Estimated by a model fitted to DFT

We ran estimated r2SCAN on germanium migration by the interstitial mechanism in AlN (P63mc) (wurtzite, charge +2) and found that its migration barrier is 1.09 eV.

We ran estimated r2SCAN on the Hf_Ga–V_Ga complex in charge state -2 in GaP (zinc-blende) and found that its migration energy is 2.11 eV.

We ran surrogate HSE06 on mobile interstitial B with charge +3 in β-Si3N4 and found that its migration barrier is 0.81 eV.

We ran ML-estimated r2SCAN on the 0 state of vacancy-assisted C on O sites (with V_O) in Y3Al5O12 (garnet) and found that its migration barrier is 1.9 eV.

When Cr in interstitial configuration with charge +2 in bixbyite In2O3 is calculated with ML-predicted r2SCAN, the activation energy for migration is 1.23 eV.

We ran surrogate HSE06 on migration of interstitial Ru in Al2O3 (C2/m) (θ-phase, charge +2) and found that its energy barrier for diffusion (excluding formation) is 1.3 eV.

We ran estimated HSE06 on the Zr_Zn–V_Zn complex [-2] in ZnS (zinc-blende) and found that its migration barrier is 1.66 eV.

When O migration by the interstitial mechanism in Ge (Fd-3m) (diamond-cubic, charge -2) is calculated with surrogate HSE06, the long-range migration barrier is 1.39 eV.